At the ML-r2SCAN+rVV10 with HSE06 band edges level, W(110) on PbO(001) (litharge structure) shows an electron barrier of 0.64 eV.
At the ML-r2SCAN+rVV10 with HSE06 band edges level, the β-silicon nitride-type Si3N4(0001)–AgMg(110) interface shows an electron barrier of 3.55 eV.
According to ML-r2SCAN+rVV10 with HSE06 band edges, In(101) on Ca-ended CaTiO3(010) (orthorhombic perovskite structure) has an electron barrier of 0.70 eV.
At the ML-r2SCAN+rVV10 with HSE06 band edges level, the Hf-terminated SrHfO3(010)–Cu3Au(111) interface shows an electron barrier of 2.70 eV.
According to ML-r2SCAN+rVV10 with HSE06 band edges, CoAl(110) on Na2O(111) (antifluorite structure) has an electron barrier of 2.61 eV.
According to ML-r2SCAN+rVV10 with HSE06 band edges, CuZn(110) on BaF2(110) (fluorite structure) has an electron barrier of 3.69 eV.
At the ML-r2SCAN+rVV10 with HSE06 band edges level, the WO3(−101)–Tl(0001) interface shows an electron barrier of 0.07 eV.
At the ML-r2SCAN+rVV10 with HSE06 band edges level, the ZnWO4(010)–Pb(111) interface shows an electron barrier of 0.48 eV.
According to ML-r2SCAN+rVV10 with HSE06 band edges, the SrF2(110)–Pb(001) interface has an electron barrier of 4.14 eV.
According to ML-r2SCAN+rVV10 with HSE06 band edges, the Ti-terminated CaTiO3(010)–Ni(001) interface has an electron barrier of 0.57 eV.
According to ML-r2SCAN+rVV10 with HSE06 band edges, the MgTiO3(10−14)–CuPd(110) interface has an electron barrier of 1.49 eV.
At the ML-r2SCAN+rVV10 with HSE06 band edges level, Tl(0001) on TeO2(101) (paratellurite structure) shows an electron barrier of 1.29 eV.
At the ML-r2SCAN+rVV10 with HSE06 band edges level, the ZnF2(100)–CuZn(110) interface shows an electron barrier of 1.31 eV.
According to ML-r2SCAN+rVV10 with HSE06 band edges, the ThO2(110)–AgMg(110) interface has an electron barrier of 2.28 eV.
According to ML-r2SCAN+rVV10 with HSE06 band edges, the Ta3N5(011)–Be(0001) interface has an electron barrier of 0.20 eV.
According to ML-r2SCAN+rVV10 with HSE06 band edges, Y(0001) on ZnO(10−10) (wurtzite structure) has an electron barrier of -0.31 eV.